Surrogate-model predictions

Compound; Space group; Case; Method; Remark; Result
monoclinic zirconium dioxide; -; Cl-Zr pair (Cl_O–Zr_O); ML-predicted HSE06; shallow levels aren't counted; (2−/3−) triple acceptor level above the valence band 5.17 eV
gallium phosphide; -; Be-Ga pair (Be_Ga–Ga_P); surrogate HSE06; -; complex binding energy (positive = bound) for p-type limit, E_F = E_v 1 eV
orthorhombic hafnia; Pca2_1, No. 29; Al-Lu pair (Al_Hf–Lu_Hf); ML-HSE06; shallow levels aren't counted; (+/0) donor level above the valence band 0.5 eV
silicon; -; Pd-F pair (Pd_Si–F_i); ML-predicted HSE06; -; complex binding energy (positive = bound) for Pd_Si^{-} + F_i^{+} → (Pd_Si–F_i)^{0} 1.05 eV
beta-silicon nitride; -; complex of a substitutional Al impurity at the Si site and vanadium in an interstitial position; ML-predicted HSE06; -; complex binding energy (positive = bound) for Al_Si^{-} + vanadium_i^{0} → (Al_Si–vanadium_i)^{-} 0.21 eV
magnesium oxide; -; Sc-Cr pair (Sc_Mg–Cr_i); ML-HSE06; -; complex binding energy (positive = bound) for n-type limit, E_F = E_c 0.91 eV
α-aluminum oxide; -; N-Te pair (N_O–Te_O); ML-predicted HSE06; shallow levels aren't counted; (2+/+) double donor level above the valence band 1.88 eV
TiO2; P42/mnm; As migration by the vacancy mechanism, rutile, on O's site, paired with a vacancy of O, charge +1; ML-estimated HSE06; -; migration barrier 1.86 eV
gallium nitride; -; S-W pair (S_N–W_Ga); surrogate HSE06; shallow levels aren't counted; (3+/2+) triple donor level below the conduction band 2.15 eV
3C-silicon carbide; F-43m, No. 216; diffusion of interstitial Sn, singly positive; ML-estimated r2SCAN; -; migration barrier 2.03 eV
wurtzite AlN; P63mc; I on N's site next to interstitial Na; surrogate HSE06; -; complex binding energy (positive = bound) for I_N^{2+} + Na_i^{+} → (I_N–Na_i)^{3+} -0.82 eV
diamond-cubic carbon; Fd-3m, No. 227; diffusion of interstitial Be, doubly positive; surrogate r2SCAN; -; migration barrier 1.34 eV
monoclinic ordered Hf0.5Zr0.5O2; Pc, No. 7; Ag-Hf pair (Ag_Hf–Hf_i), ordered alloy structure; ML-predicted HSE06; -; complex binding energy (positive = bound) for n-type limit, E_F = E_c 0.32 eV
CuAu-I ordered In0.5Ga0.5As; -; B-Ta pair (B_In–Ta_In), ordered alloy structure; estimated HSE06; shallow levels aren't counted; (+/0) donor level below the conduction band 0.05 eV
cubic copper(I) oxide; Pn-3m, No. 224; complex of C in an interstitial position and vanadium in an interstitial position; ML-estimated HSE06; -; complex binding energy (positive = bound) for E_F = E_v + E_g/2 2.44 eV
beta-gallium(III) oxide; C2/m, No. 12; Al-C pair (Al_Ga–C_i); ML-HSE06; -; complex binding energy (positive = bound) for Al_Ga^{0} + C_i^{+} → (Al_Ga–C_i)^{+} -0.02 eV
2H-MoS2; P63/mmc; Nb on Mo's site next to interstitial F; estimated HSE06; -; complex binding energy (positive = bound) for Nb_Mo^{-} + F_i^{-} → (Nb_Mo–F_i)^{2-} -0.34 eV
α-quartz silica; -; Ga-Ga pair (Ga_O–Ga_Si); ML-HSE06; -; complex binding energy (positive = bound) for neutral pair from neutral constituents 4.71 eV
rhombohedral lithium tantalate; R3c, No. 161; diffusion of interstitial Co, singly positive; ML-r2SCAN; -; migration barrier 1.43 eV
bixbyite In2O3; Ia-3; F on O's site next to Si on O's site; surrogate HSE06; -; complex binding energy (positive = bound) for neutral pair from neutral constituents 0.88 eV
orthorhombic disilicon dinitride oxide; Cmc2_1, No. 36; Ga-H pair (Ga_Si–H_i); ML-estimated HSE06; -; complex binding energy (positive = bound) for E_F = E_v + E_g/2 1.3 eV
rutile tin dioxide; -; Se-Zn pair (Se_O–Zn_Sn); ML-estimated HSE06; -; complex binding energy (positive = bound) for Se_O^{0} + Zn_Sn^{-} → (Se_O–Zn_Sn)^{-} 1.63 eV
zinc oxide; -; diffusion of interstitial Mo, triply positive; surrogate HSE06; -; migration barrier 1.28 eV
2H-tungsten disulfide; -; Hf-Zr pair (Hf_W–Zr_W); ML-predicted HSE06; shallow levels aren't counted; (−/2−) double acceptor level above the valence band 0.53 eV
α-quartz germania; P3_121, No. 152; diffusion of interstitial W, singly positive; estimated r2SCAN; -; migration barrier 1.21 eV
WSe2; P63/mmc; Ga migration by the interstitial mechanism, bulk 2H, charge +1; ML-estimated HSE06; -; migration barrier 1.36 eV
zinc-blende Si0.5Ge0.5; -; B-Ge pair (B_Ge–Ge_i), ordered alloy structure; surrogate HSE06; shallow levels aren't counted; (+/−) transition level above the valence band 0.84 eV
diamond-cubic Ge; Fd-3m; Al on Ge's site next to interstitial N; surrogate HSE06; -; complex binding energy (positive = bound) for neutral pair from neutral constituents 1.32 eV
tetragonal hafnium silicate; I4_1/amd, No. 141; Mo-Sr pair (Mo_Hf–Sr_Hf); ML-predicted HSE06; -; complex binding energy (positive = bound) for Mo_Hf^{2+} + Sr_Hf^{2-} → (Mo_Hf–Sr_Hf)^{0} 1.4 eV
indium phosphide; -; Al-Se pair (Al_In–Se_P); estimated HSE06; -; complex binding energy (positive = bound) for Al_In^{0} + Se_P^{+} → (Al_In–Se_P)^{+} -0.05 eV
wurtzite beryllium oxide; P6_3mc, No. 186; Fe-Si pair (Fe_Be–Si_O); surrogate HSE06; shallow levels aren't counted; (+/0) donor level above the valence band 3.62 eV
cadmium telluride; -; diffusion of interstitial Hf, singly positive; ML-r2SCAN; -; migration barrier 1.25 eV